SrSeS₂ [No. 15]
functional: ML-r²SCAN+rVV10
m_e*: 0.45 m_0

RbCu₃Se₂ [No. 164]
functional: ML-r²SCAN+rVV10
m_e*: 0.41 m_0